Output of a DFT surrogate.

We ran ML-r²SCAN on C8H10Cl2O2Ru (P-1, no. 2) and found that its effective mass of holes is 20.3 m₀.

We ran ML-r²SCAN+rVV10 on Y6BiSbSe8S5 (P-1, no. 2) and found that its effective mass of holes is 1.25 m₀.

When Sm2O2(CN2) (P-3m1, no. 164) is calculated with ML-r²SCAN, the effective mass of holes is 2.91 m₀.

We ran ML-r²SCAN+rVV10 on C3H8N4O2 (P21/c, no. 14) and found that its effective mass of holes is 6.8 m₀.

When Sr2ZrS8O28 (P21/c) is calculated with ML-r²SCAN, the effective mass of holes is 31.1 m₀.

We ran ML-r²SCAN+rVV10 on RbAg4I5 (Immm, no. 71) and found that its effective mass of holes is 0.80 m₀.

When Mg5Al2Ge2N8 (Pnma, no. 62) is calculated with ML-r²SCAN, the effective mass of holes is 1.89 m₀.

When Mn13Al4Sb2Si2O28 (C2/m) is calculated with ML-r²SCAN+U, the effective mass of holes is 11.2 m₀.

We ran ML-r²SCAN+rVV10 on BaSrMgSb2 (Cmc21, no. 36) and found that its effective mass of holes is 0.45 m₀.

We ran ML-r²SCAN+rVV10 on Cs3TlAs2 (Ibam, no. 72) and found that its effective mass of holes is 1.22 m₀.

We ran ML-r²SCAN+rVV10 on KLiZrS3 (P21/m, no. 11) and found that its effective mass of holes is 1.19 m₀.

When Mn10H16O10Zn (P-1, no. 2) is calculated with ML-r²SCAN+rVV10, the effective mass of holes is 14.1 m₀.

We ran ML-r²SCAN on KGe3N3 (P-31m) and found that its effective mass of holes is 0.81 m₀.

We ran ML-r²SCAN on C14H14MnN10 (P21/c, no. 14) and found that its effective mass of holes is 15.8 m₀.

When C20H22Ag2F12O4Te4 (P-1, no. 2) is calculated with ML-r²SCAN+rVV10, the effective mass of holes is 4.4 m₀.

We ran ML-r²SCAN+U on Al2V8CrBiO24 (C2, no. 5) and found that its effective mass of holes is 15.4 m₀.

When Ca2Ga4Ge2Sb2TeS4 (I-42m, no. 121) is calculated with ML-HSE06 with spin-orbit coupling where it matters, averaged at 300 K, over all directions, the average effective mass of holes with the HSE06 hybrid functional is 0.305 m₀.

When C8H6BrN3O2 (P-1, no. 2) is calculated with ML-r²SCAN+rVV10, the effective mass of holes is 6.2 m₀.

We ran ML-r²SCAN+rVV10 on InGeS3 (R-3, no. 148) and found that its effective mass of holes is 1.14 m₀.

We ran ML-r²SCAN on NaBaYO3 (Cmcm, no. 63) and found that its effective mass of holes is 2.43 m₀.

We ran ML-r²SCAN on NdSm2O4Cl (P4/mmm) and found that its effective mass of holes is 1.78 m₀.

When ZnMnGeO4 (P4322, no. 95) is calculated with ML-r²SCAN+U, the effective mass of holes is 6.4 m₀.

When Cd2OS (P-31m, no. 162) is calculated with ML-r²SCAN, the effective mass of holes is 0.85 m₀.

We ran ML-r²SCAN+rVV10 on C13H22O3 (P21, no. 4) and found that its effective mass of holes is 14.2 m₀.